trigonal SrZn2As2(0001)/cubic La2Sn2O7(100) by ML-r2SCAN+rVV10 with HSE06 band edges → valence band offset Ev(SrZn2As2) − Ev(La2Sn2O7) 2.9 eV
cubic KCl(100)/orthorhombic PtGeSe(100) by ML-r2SCAN+rVV10 with HSE06 band edges → valence band offset Ev(KCl) − Ev(PtGeSe) -2.6 eV
Imma Zn2SnO4(100) [spinel (110)] on I-42d CuInS2(101) by ML-r2SCAN+rVV10 with HSE06 band edges → valence band offset Ev(Zn2SnO4) − Ev(CuInS2) -1.8 eV
R-3 ScCl3(0001) on Fm-3m Li2O(111) by ML-r2SCAN+rVV10 with HSE06 band edges → valence band offset Ev(ScCl3) − Ev(Li2O) -3.4 eV
Cmce LaOS(201) on I-42d CuGaS2(110) by ML-r2SCAN+rVV10 with HSE06 band edges → valence band offset Ev(LaOS) − Ev(CuGaS2) 0.1 eV
Pnna GeAsSe(001) on Pbca HfO2(010) by ML-r2SCAN+rVV10 with HSE06 band edges → valence band offset Ev(GeAsSe) − Ev(HfO2) 1.6 eV
P-4m2 AlInAs2(100) [zincblende (110)] on P-4m2 InGaSb2(100) [zincblende (110)] by ML-r2SCAN+rVV10 with HSE06 band edges → valence band offset Ev(AlInAs2) − Ev(InGaSb2) -0.7 eV
cubic InP(110)/hexagonal ZnS(10-10) [4H polytype] by ML-r2SCAN+rVV10 with HSE06 band edges → valence band offset Ev(InP) − Ev(ZnS) 0.9 eV